Estimated by a model fitted to DFT

{"formula": "rutile SnO2", "case": "complex of F in place of one O atom and S on the O site", "xc": "estimated HSE06", "remark": "shallow levels aren't counted", "location of ε(+3/+1) above the valence band edge [eV]": 0.96}
{"formula": "monoclinic HfO2", "sg": "P21/c", "case": "Sr_Hf substitution beside Na substituting for Hf", "xc": "ML-estimated HSE06", "remark": "shallow levels aren't counted", "thermodynamic -3/-5 level above the valence band [eV]": 2.54}